These calculated values have been blurred a little, so none is exact

| Crystal | Case | Functional | Remark | Result |
|---|---|---|---|---|
| cubic BN | Mg_B substitution paired with substitutional Si on the B sublattice | approximate HSE06 | at or just beyond a band edge in HSE06 | energy of the 0/-2 transition above the valence band top 6 eV |
| θ-Al2O3 | nearest-neighbor pair of magnesium on the aluminum site and a gallium atom occupying an aluminum site | approximate HSE06 | - | transition level for +1/0 relative to the VBM 0.17 eV |
| β-Ga2O3 | Fe replacing a Ga atom beside Be at a Ga site | approximate HSE06 | - | +1/0 thermodynamic level (from VBM) 0.86 eV |
| bixbyite Y2O3 | vacancy left by a missing Y atom in the first coordination shell of the N_O substitutional defect | approximate HSE06 | N_O–v_Y(-4) may not be converged | position of the -3/-4 level above the VBM 4.58 eV |